Neural-network predictions for known or invented materials.

Calculations on Rh₁₄AlSn (P4/mmm) with ML-r2SCAN yield a volumetric mass density of 11.7 g/cm3. With ML-r2SCAN, we obtain for Ba2CaF6 (Cmce) a hole eff. mass (c direction) of 7.2 m_e. With ML-r2SCAN, we obtain for LaHf₂Fe₂Si₂ (Pmn2₁) a figure of merit ρ_0λ of 32.6 ×10⁻¹⁶ Ω m². Calculations on La2ScSi3 (Fmmm) with ML-r2SCAN yield an average interband ε₂ between 800 and 2500 nm of 31.4. Calculations on Bi₃P₂ (Cm) with ML-r²SCAN+rVV10 yield a largest principal plasma frequency of 1.38 eV. With ML-r2SCAN, we obtain for Y₄Ti₄Ni₂MoC₉ (P4/mmm) a minimum plasma frequency of 1.36 eV. With ML-r2SCAN, we obtain for K₅Eu₂Ti₄O₁₃F (P2₁/m) a predicted smallest direct band-gap energy E_g,dir of 0.52 eV. With ML-PBEsol, we obtain for AgTiVO₅ (Pmn2₁) a predicted smallest direct band-gap energy E_g,dir of 1.50 eV. Calculations on V3Pd2B2N3 (I4/mmm) with ML-r2SCAN yield a volumetric mass density of 7.23 g/cm3. Calculations on Mg₁₇CoO₁₈ (P3̄m1) with ML-r²SCAN+U yield a d(log moment)/d(log volume) of -0.01. Calculations on LaPt₃As (I4mm) with ML-r2SCAN yield a negative of the ratio of the real to the imaginary part of the permittivity at 633 nm of 0.08. Calculations on RbPdHfF₇ (P3̄m1) with ML-r2SCAN yield an energy of cohesion of 4.85 eV per atom.